Estimates, from a fitted model

# ML-estimated high-frequency dielectric constant; ML-estimated θ_D [K]; ML-estimated formation enthalpy [eV per atom]
Sr₂Mn₀.₄Mg₀.₆O₆H₆, 2.84 411 -1.89
Cu2ZnSnS1.9Se2.1, 8.1 269 -0.53
InTe₃, 13.4 146 -0.24
Pd₂Cl₂O₁₁, 4.25 251 -0.17
Cd₀.₉₅Si₀.₀₅As₂, 11.4 214 -0.09
As2S6Sn, 7.0 209 -0.25
Fe₅Er₃O₁₂, 4.79 503 -2.60
As₀.₉Bi₀.₁F₃, 2.40 195 -2.19
Te5Re2Cl24Br4, 4.57 137 -0.63
O₀.₉₉₅₆Te₀.₈₅Ni₀.₁₅, 6.7 260 -0.90
Gd₀.₃₃Y₀.₆₇VO₄ [I4₁/amd, #141], 4.00 434 -3.18
Ti₃Zr₂Mg₃Na₄F₃₀, 2.06 393 -3.61
Bi₂CoMnO₆, 6.8 313 -1.48
CaZr4Zn3O12, 4.26 535 -3.15
Ag₂NaCs₄ICl₆, 2.89 139 -1.74
Ba2Mg2Fe12S22, 8.7 290 -0.83